Rough figures, taken from calculations and perturbed at random.

Estimated metastable (0/-) acceptor level above the valence band for a carbon atom occupying an oxygen lattice site neighboring a silicon atom occupying a hafnium lattice site in ordered Hf₀.₅Zr₀.₅O₂ (Pc, alloy with ordered site occupancy) (approximate r²SCAN): about 2.4 eV.
With approximate PBE0, the metastable (2+/+) double donor level above the valence band for a vacancy of O next to a vacancy of O in θ-Al2O3 (C2/m) is about 3.67 eV.
Q: What is the approximate HSE metastable (0/-) acceptor level above the valence band for a nitrogen atom occupying an oxygen lattice site neighboring fluorine at an interstitial site in monoclinic O₂Zr (P2₁/c) (remark: N_O–F_i(0) can rearrange into a lower defect; N_O–F_i can rearrange into a lower defect)? A: about 3.53 eV.
Turning to a lanthanum atom occupying a hafnium lattice site neighboring a lanthanum atom occupying a hafnium lattice site in ordered Hf₀.₅Zr₀.₅O₂ (Pc, alloy with ordered site occupancy) (remark: the host may rearrange around La_Hf–La_Hf(0); La_Hf–La_Hf can rearrange into a lower defect), the approximate r²SCAN metastable (0/-) acceptor level above the valence band amounts to 0.65 eV.
At the approximate r²SCAN level, the metastable (-/2-) double acceptor level above the valence band for a vacancy of Zn next to a vacancy of Zn in zinc-blende ZnS (F-43m) (remark: v_Zn–v_Zn can rearrange into a lower defect) is 0.7 eV.
Evaluating the metastable (-/2-) double acceptor level above the valence band for a lanthanum atom occupying a hafnium lattice site neighboring a nitrogen atom occupying an oxygen lattice site in monoclinic HfO₂ (P2₁/c) with approximate r²SCAN gives 1.64 eV.
With the approximate r²SCAN functional, the metastable (2-/3-) triple acceptor level above the valence band for La on Zr's site next to Sr on Hf's site in HfZrO4 (Pc, an ordered alloy) works out to about 0.2 eV.
[approximate r²SCAN] The metastable (0/-) acceptor level above the valence band for a carbon atom occupying an oxygen lattice site neighboring a titanium atom occupying a hafnium lattice site in ferroelectric orthorhombic HfO₂ is about 2.64 eV.
According to approximate r²SCAN, the metastable (3-/4-) transition level above the valence band for C on Si's site next to interstitial O in β-Si3N4 (P63/m) (remark: C_Si–O_i(-4) can rearrange into a lower defect; some electrons of C_Si–O_i(-4) may be the host's own; C_Si–O_i(-4) may not be converged; C_Si–O_i can rearrange into a lower defect) equals 4.52 eV.
For a sulfur atom occupying an oxygen lattice site neighboring a vacancy on the hafnium sublattice in monoclinic HfO₂ (remark: S_O–v_Hf can rearrange into a lower defect), the metastable (3-/4-) transition level above the valence band at the approximate HSE level of theory is about 3.01 eV.
At the approximate r²SCAN level, the metastable (2+/+) double donor level above the valence band for a carbon atom occupying an oxygen lattice site neighboring a zirconium atom occupying a hafnium lattice site in ferroelectric orthorhombic HfO₂ is about 1.80 eV.
In the approximate HSE description of a lanthanum atom occupying a hafnium lattice site neighboring a nitrogen atom occupying an oxygen lattice site in HfO₂ (Pca2₁), the metastable (-/2-) double acceptor level above the valence band is about 2.15 eV.
Turning to a gallium atom occupying a zirconium lattice site neighboring an yttrium atom occupying a zirconium lattice site in m-O₂Zr, the approximate r²SCAN metastable (-/2-) double acceptor level above the valence band amounts to 0.50 eV.
For a system consisting of a nitrogen atom occupying an oxygen lattice site neighboring hydrogen at an interstitial site in polar orthorhombic HfO₂ (Pca2₁), the approximate HSE metastable (4+/3+) transition level above the valence band is about 1.05 eV.
In the case of Y on Hf's site next to Y on Zr's site in HfZrO4 (Pc, an ordered alloy), the metastable (0/-) acceptor level above the valence band from approximate HSE is 1.3 eV.
Using approximate PBE0, we find that the metastable (-/2-) double acceptor level above the valence band for a lithium atom occupying a gallium lattice site neighboring a lithium atom occupying a gallium lattice site in beta-Ga₂O₃ is about 2.4 eV.
The metastable (5+/4+) transition level above the valence band that approximate r²SCAN assigns to C on O's site next to Zr on Hf's site in monoclinic HfO2 (P21/c) is about 0.34 eV.
